* KMg2SbP (P4/nmm), neutral P vacancy, P-rich: ML-r2SCAN+rVV10 unrelaxed formation energy 2.66 eV